Estimated by a model fitted to DFT

Substitutional As on the N site adjacent to substitutional Y on the Ga site in wurtzite gallium nitride was studied in estimated hybrid DFT (HSE06), where its pair binding energy for (As_N-Y_Ga)^{0} formed from As_N^{0} + Y_Ga^{0} (energy released on pairing) equals -0.37 eV.
Within ML-hybrid DFT (HSE06), substitutional Cu on the Hf site adjacent to substitutional Si on the O site in polar orthorhombic hafnium oxide (space group Pca21) is found to have a pair binding energy for (Cu_Hf-Si_O)^{5-} formed from Cu_Hf^{3-} + Si_O^{2-} (energy released on pairing) of -0.03 eV.